Estimated by a model fitted to DFT

We ran estimated HSE on the I(Te)–Sn(Cd) pair in CdTe (remark: shallow levels aren't counted) and found that its transition level above valence band (+3/+1) is 0.34 eV.
We ran ML-estimated HSE on the Be(i)–Cl(i) pair in cubic Y2O3 (remark: shallow levels aren't counted) and found that its transition level above valence band (+3/+2) is 1.5 eV.
We ran estimated HSE on the N(O)–S(O) pair in HfSiO4 [I4_1/amd] (remark: shallow levels aren't counted) and found that its transition level above valence band (+1/-1) is 2.92 eV.
We ran ML-predicted HSE on the As(B)–Be(B) pair in hexagonal BN (remark: shallow levels aren't counted) and found that its transition level above valence band (0/-1) is 3.54 eV.